ML estimates for possibly hypothetical materials:

## Zr2As in P42/mnm, (2 0 1) face
ML-DFT (r2SCAN) results
surface energy σ: 1.6 J/m²

## amorphous 56.2B2O3-25SiO2-18.8BaO (mol%)
ML-r²SCAN with HSE06's shift results
remark: a learned potential made the glass; this method failed a lab check
predicted Tauc gap: 7.0 eV

## amorphous 25.2Ta2O5-45HfO2-22.5ZrO2-7.3La2O3 (mol%)
ML-r²SCAN+rVV10 results
remark: a learned potential made the glass
mass density: 7.8 g/cc

## SrCdSe2 in Pnma, (2 1 2) face
ML-r²SCAN+rVV10 results
VBM depth below vacuum: 5.1 eV

## NaCaB5O6(OH)6·5H2O in P-1
ML-r²SCAN+rVV10 results
shear modulus: 20 GPa

## Tl(0001) coating on Mo-terminated Mo2B(001)
ML-r²SCAN+rVV10 results
remark: this method failed a lab check
work of separation: 2.3 J/m²

## I41/a BaWO4(001) on C2221 BaNb2O6(001), fit 2
ML-r²SCAN+rVV10 results
remark: this method failed a lab check
work of separation: 1.0 J/m²

## Sr3ScSi5BO16 in Amm2, 300 K
ML-DFT (r2SCAN) results
monoisotopic lattice thermal conductivity: 2.0 W m⁻¹ K⁻¹

## Ba4ZrTi3O12 in I4mm
ML-hybrid DFT (HSE06) results
electronic contribution to the dielectric constant: 4.8

## Hf(0001) on SiC(10−10) (4H structure)
ML-r²SCAN+rVV10 results
remark: this method failed a lab check
work of separation: 4.4 J/m²

## CuIn2Se2S2 in C2
ML-r²SCAN+rVV10 results
unscreened plasma frequency: 2.3 eV

## ZnTaO3F in P-1, lithium substitutional on zinc, growth conditions most conducive to defect formation
ML-r²SCAN with HSE06 band edges results
remark: further charges may be stable
ΔH_f (E_F = E_VBM + E_g/2): 0.5 eV

## SiCuP2Te6 bilayer
ML-r²SCAN+rVV10 results
remark: this method failed a lab check
work of separation: 0.31 J/m²

## TiSn3O8 in Immm, manganese substitutional on tin, growth conditions most conducive to defect formation
ML-r²SCAN with HSE06 band edges results
remark: further charges may be stable
ΔH_f (E_F = E_VBM + E_g/2): 0.2 eV

## β-Al0.75In0.5Ga0.75O3/β-Ga2O3 on β-Al0.5Ga1.5O3(010)
an ML model of a dielectric-dependent hybrid with spin–orbit coupling results
remark: this method failed a lab check
CBO (β-Ga2O3 − β-Al0.75In0.5Ga0.75O3): 0.1 eV

## Ra3RhPaO7 in Fdd2
ML-r²SCAN+U results
remark: without LO-TO splitting
highest Γ-point phonon frequency: 699 cm⁻¹

## 1L MoSi2N4 supported on Os(0001)
ML-r²SCAN+rVV10 results
work of adhesion W_adh for rigid separation: 0.4 J/m²

## BaYCuTeSe2 in Cmcm
ML-r²SCAN+rVV10 results
bulk elastic modulus: 47 GPa

## Mg2BiVO6 in Cmc21
ML-DFT (r2SCAN) results
static k value: 13

## Pm-3m VRh3(100) on P-31m PbSb2O6(11-20)
ML-r²SCAN+rVV10 with HSE06 band edges results
remark: this method failed a lab check
Φ_Bn: 0.7 eV

## crystalline TaTi/amorphous HfO2, with 2 O/nm² at the interface
ML-DFT (r2SCAN) results
remark: a learned potential made the glass
work of adhesion W_ad for rigid separation: 3.7 J/m²

## PbZrO3/LaScO3 on BaSn0.75Ti0.25O3(001)
an ML model of a dielectric-dependent hybrid with spin–orbit coupling results
remark: this method failed a lab check
CBO (LaScO3 − PbZrO3): 1.9 eV

## amorphous 64.9CaO-20.3Ta2O5-14.9B2O3 (mol%)
ML-r²SCAN with HSE06's shift results
remark: a learned potential made the glass; this method failed a lab check
predicted Tauc gap: 5.3 eV

## Hf2Ga3 on GaAs(001)
ML-DFT (r2SCAN) results
interfacial energy: 0.7 J/m²